Surrogate-model predictions

compound & theory & remark & work of separation [J/m²] \\
\hline
Pnma Pt3Ge2(001) on Im-3m V(111) & surrogate r²SCAN+rVV10 & - & 4.11 \\
film of Sb (0001) [R$\bar{3}$m] on Ti$_{3}$B$_{4}$ (001) [Immm] & surrogate r²SCAN+rVV10 & - & 1.57 \\
film of Ba$_{4}$As$_{2}$O (001) [I4/mmm] on Ba$_{3}$SiO$_{5}$ (001) [I4/mcm] & surrogate r²SCAN+rVV10 & - & 1.19 \\
film of LaZn (100) [Pm$\bar{3}$m] on CaTi$_{2}$O$_{4}$ (010) [Cmcm] & surrogate r²SCAN+rVV10 & - & 2.02 \\
film of KNdTe$_{2}$ (10$\bar{1}$4) [R$\bar{3}$m] on InI (010) [Cmcm] & surrogate r²SCAN+rVV10 & - & 0.48 \\
film of YPd$_{3}$ (111) [Pm$\bar{3}$m] on Pd (111) [Fm$\bar{3}$m] & surrogate r²SCAN+rVV10 & - & 3.53 \\
film of InAs (110) [F$\bar{4}$3m] on AgInSe$_{2}$ (101) [I$\bar{4}$2d] & surrogate r²SCAN+rVV10 & - & 0.67 \\
I4/mmm TiAl3(112) on P4/mmm PdHg(101) & surrogate r²SCAN+rVV10 & - & 2.68 \\
film of BaPd (010) [Cmcm] on Pd (110) [Fm$\bar{3}$m] & surrogate r²SCAN+rVV10 & - & 2.45 \\
film of InI (001) [Cmcm] on KLaO$_{2}$ (0001) [R$\bar{3}$m] & surrogate r²SCAN+rVV10 & - & 0.28 \\
film of MgB$_{9}$N (0001) [R$\bar{3}$m] on SrMg$_{2}$N$_{2}$ (0001) [P$\bar{3}$m1] & surrogate r²SCAN+rVV10 & - & 1.01 \\
P6/mmm AlB2(0001) on Fm-3m CaS(100) & surrogate r²SCAN+rVV10 & this method failed a lab check: work of separation & 0.58 \\
film of GaSb (110) [F$\bar{4}$3m] on Ho$_{2}$O$_{3}$ (110) [Ia$\bar{3}$] & surrogate r²SCAN+rVV10 & - & 0.51 \\
P6/mmm ScB2(10-11) on I4/mcm CsN3(110) & surrogate r²SCAN+rVV10 & this method failed a lab check: work of separation & 0.28 \\
film of NbN (10$\bar{1}$1) [P$\bar{6}$m2] on ZrTe$_{3}$ (10$\bar{1}$) [P2$_{1}$/m] & surrogate r²SCAN+rVV10 & - & 2.46 \\
film of Mo$_{2}$C (010) [Pbcn] on HfSiS (001) [P4/nmm] & surrogate r²SCAN+rVV10 & - & 1.78 \\
film of Pd$_{7}$Se$_{2}$ (10$\bar{1}$) [P2$_{1}$/c] on Co$_{2}$FeSi (100) [Fm$\bar{3}$m] & surrogate r²SCAN+rVV10 & - & 3.56 \\
film of Ni$_{3}$Sn$_{4}$ (001) [C2/m] on Ni$_{3}$Se$_{2}$ (10$\bar{1}$1) [R32] & surrogate r²SCAN+rVV10 & - & 1.29 \\
film of Au (110) [Fm$\bar{3}$m] on V$_{8}$N (110) [P4$_{2}$/mnm] & surrogate r²SCAN+rVV10 & - & 4.37 \\
film of WN (10$\bar{1}$0) [P$\bar{6}$m2] on ZnF$_{2}$ (100) [P4$_{2}$/mnm] & surrogate r²SCAN+rVV10 & this method failed a lab check: work of separation & 0.56 \\
Mo-terminated Mo$_{2}$B (001) with an Al (111) overlayer & surrogate r²SCAN+rVV10 & this method has passed no lab check, and failed one on pairs that react & 4.16 \\
film of Fe$_{4}$N (110) [Pm$\bar{3}$m] on MgSe$_{2}$ (110) [Pa$\bar{3}$] & surrogate r²SCAN+rVV10 & this method failed a lab check: work of separation & 2.79 \\
Si$_{2}$N$_{2}$O (010) with a V (110) overlayer & surrogate r²SCAN+rVV10 & this method failed its lab check & 3.14 \\
Pnma PdGe(111) on P21/m Nb2Se3(10-1) & surrogate r²SCAN+rVV10 & - & 1.06 \\